Rough figures, taken from calculations and perturbed at random.

The table lists the approximate HSE interface segregation energy with respect to a bulk-like site in Si₀.₇₅Ge₀.₂₅ for substitutional C on Ge or Si sites at the Si₀.₇₅Ge₀.₂₅/Si(110) interface (1.19×10¹⁴ atoms/cm²) (remark: the alloy is an ordered stand-in) as about -0.02 eV.
The predicted energy of segregation from the silicon interior to the interface for substitutional Sb on Ge or Si sites at the Si₀.₇₅Ge₀.₂₅/Si(110) interface (1.19×10¹⁴ atoms/cm²) (remark: the alloy is an ordered stand-in), using approximate r²SCAN, is about -0.1 eV.
According to approximate r²SCAN, the energy of segregation from the germanium interior to the interface for Cu as an interstitial at the interface of Si0.5Ge0.5 on Ge(001) (0.78×10¹⁴ per cm²) (remark: another sort of site lies lower; the alloy is an ordered stand-in) equals about -0.37 eV.
Approximate r²SCAN predicts the interface segregation energy with respect to a bulk-like site in Si₀.₅Ge₀.₅ for Cu in an interfacial interstitial site of the Si₀.₅Ge₀.₅/Ge(001) heterostructure (1.55×10¹⁴ atoms/cm²) (remark: another sort of site lies lower; the alloy is an ordered stand-in) to be about -0.04 eV.
Method: approximate r²SCAN; property: interface segregation energy with respect to a bulk-like site in Si₀.₅Ge₀.₅; structure: the Si₀.₅Ge₀.₅/Ge(001) heterojunction with an interfacial Ge or Si atom replaced by Bi (0.78×10¹⁴ atoms/cm²) (remark: the alloy is an ordered stand-in); value: about 0.1 eV.
Density functional theory with approximate r²SCAN puts the interface segregation energy with respect to a bulk-like site in GaAs for Ga- or In-site Si at the In₀.₂₅Ga₀.₇₅As-on-GaAs(001) interface (0.78×10¹⁴ atoms/cm²) at -0.1 eV.
System: Ga- or In-site Cd at the In₀.₂₅Ga₀.₇₅As-on-GaAs(001) interface (1.56×10¹⁴ atoms/cm²); functional: approximate r²SCAN; interface segregation energy with respect to a bulk-like site in GaAs: about -0.2 eV.
The table lists the approximate r²SCAN energy of segregation from the germanium interior to the interface for Be in place of Ge or Si at the interface of Si0.5Ge0.5 on Ge(001) (1.55×10¹⁴ per cm²) (remark: the alloy is an ordered stand-in) as about 0.09 eV.
The interface segregation energy with respect to a bulk-like site in In₀.₅Al₀.₅As for Si in place of Al, Ga or In at the interface of In0.5Al0.5As on In0.5Ga0.5As(001) (0.72×10¹⁴ per cm²), according to approximate r²SCAN, is about -0.26 eV.
For Cu as an interstitial at the interface of GaP on Si(001) (0.84×10¹⁴ per cm²), we find the approximate r²SCAN energy of segregation from the silicon interior to the interface to be about 0.0 eV.
The approximate r²SCAN functional places the energy of segregation from the germanium interior to the interface for beryllium occupying the germanium site at the interface of GaAs grown on (001)-oriented germanium (0.78×10¹⁴ atoms/cm²) at about -0.73 eV.
In approximate HSE, the interface segregation energy with respect to a bulk-like site in AlN associated with C incorporated on the N sublattice at the AlN-on-GaN(0001) interface (2.85×10¹⁴ atoms/cm²) is about -0.95 eV.
In this work, the interface segregation energy with respect to a bulk-like site in GaN for Al- or Ga-site Zn at the Al₀.₂₅Ga₀.₇₅N-on-GaN(0001) interface (2.85×10¹⁴ atoms/cm²) at the approximate HSE level is about -0.03 eV.
With exchange and correlation described by approximate r²SCAN, the energy of segregation from the silicon interior to the interface for substitutional Se on Ge or Si sites at the Si₀.₅Ge₀.₅/Si(110) interface (1.19×10¹⁴ atoms/cm²) (remark: the alloy is an ordered stand-in) is 0.00 eV.
For the interface segregation energy with respect to a bulk-like site in Si₀.₂₅Ge₀.₇₅ for substitutional Sb on Ge or Si sites at the Ge/Si₀.₂₅Ge₀.₇₅(001) interface (1.59×10¹⁴ atoms/cm²) (remark: the alloy is an ordered stand-in), the approximate HSE value is about 0.02 eV.
Estimated interface segregation energy with respect to a bulk-like site in GaAs for Si in place of Ga or In at the interface of In0.25Ga0.75As on GaAs(001) (0.78×10¹⁴ per cm²) (approximate r²SCAN): about -0.1 eV.
Approximate r²SCAN puts the energy of segregation from the germanium interior to the interface for bismuth occupying the germanium site at the interface of GaAs grown on (001)-oriented germanium (0.78×10¹⁴ atoms/cm²) at about 0.0 eV.
